Task: estimate the ML-HSE06 result for a Te-for-F substitution (Te$_\text{F}$) in TlAsF$_4$ (Cmmm, no. 65) (remark: further charges may be stable).
Answer: acceptor ionization energy (0/-1) 1.95 eV

Task: estimate the ML-r²SCAN result for largely disordered Hf$_3$Rh on top of a-Al$_2$O$_3$, interfacial oxygen 7 nm⁻² (remark: a learned potential made the glass; this method failed a lab check).
Answer: EWF 3.49 eV

Q: What does ML-r2SCAN+rVV10 give for TiSrFr$_4$GeSe$_6$ (I-42m, no. 121)?
A: The effective mass (holes) is 4.6 m_e.

Task: estimate the ML-r2SCAN+rVV10 result for HfGa2Cl3F3 (P21/c) (remark: without LO-TO splitting).
Answer: highest-frequency Γ mode without LO–TO splitting 546 cm-1